{"compound": "P21/c HfO2(10-1) on I-42d CuInSe2(110)", "method": "ML-r2SCAN+rVV10 with HSE06 band edges", "valence offset (film less substrate) [eV]": -2.68}
{"compound": "spinel zinc chromite (100) covered by cubic copper(I) iodide (110)", "method": "ML-r2SCAN+rVV10 with HSE06 band edges", "valence offset (film less substrate) [eV]": 1.77}
{"compound": "monoclinic zirconium triselenide (001) covered by α-CaF2(111)", "method": "ML-r2SCAN+rVV10 with HSE06 band edges", "valence offset (film less substrate) [eV]": -3.75}
{"compound": "monoclinic bismuth vanadate (110) covered by orthorhombic Sr3Sn2O7(100)", "method": "ML-r2SCAN+rVV10 with HSE06 band edges", "valence offset (film less substrate) [eV]": -0.22}
{"compound": "tetragonal copper indium diselenide (103) covered by trigonal strontium metaantimonate (11-20)", "method": "ML-r2SCAN+rVV10 with HSE06 band edges", "valence offset (film less substrate) [eV]": -3.34}
{"compound": "pyrochlore-type lanthanum zirconate (110) covered by orthorhombic potassium trisulfide (100)", "method": "ML-r2SCAN+rVV10 with HSE06 band edges", "valence offset (film less substrate) [eV]": 1.77}
{"compound": "hexagonal indium nitride (0001)A covered by cubic lithium bromide (100)", "method": "ML-r2SCAN+rVV10 with HSE06 band edges", "valence offset (film less substrate) [eV]": -1.29}
{"compound": "tetragonal copper indium sulfide (103) covered by tetragonal copper zinc germanium sulfide (110)", "method": "ML-r2SCAN+rVV10 with HSE06 band edges", "valence offset (film less substrate) [eV]": -0.22}
{"compound": "P42/mnm MgF2(100) on P-3m1 CaI2(0001)", "method": "ML-r2SCAN+rVV10 with HSE06 band edges", "valence offset (film less substrate) [eV]": -4.64}
{"compound": "tetragonal Sr4P2O(001) covered by cubic barium oxide (100)", "method": "ML-r2SCAN+rVV10 with HSE06 band edges", "valence offset (film less substrate) [eV]": -1.81}
{"compound": "hexagonal potassium arsenide (0001) covered by orthorhombic rubidium tetrachlorozincate (001)", "method": "ML-r2SCAN+rVV10 with HSE06 band edges", "valence offset (film less substrate) [eV]": -4.94}
{"compound": "F-43m ZnTe(110) on R3m TiSi(11-20)", "method": "ML-r2SCAN+rVV10 with HSE06 band edges", "valence offset (film less substrate) [eV]": -0.17}
{"compound": "trigonal CaMg2Sb2(10-11) covered by hexagonal InGaO3(0001)", "method": "ML-r2SCAN+rVV10 with HSE06 band edges", "valence offset (film less substrate) [eV]": -3.95}
{"compound": "cubic barium oxide (100) covered by orthorhombic yttrium fluoride (010)", "method": "ML-r2SCAN+rVV10 with HSE06 band edges", "valence offset (film less substrate) [eV]": -5.88}
{"compound": "high-temperature barium metasilicate (001) covered by NaCl-type potassium iodide (100)", "method": "ML-r2SCAN+rVV10 with HSE06 band edges", "valence offset (film less substrate) [eV]": 1.03}
{"compound": "Fm-3m CaF2(111) on I41/a SrMoO4(112)", "method": "ML-r2SCAN+rVV10 with HSE06 band edges", "valence offset (film less substrate) [eV]": -1.62}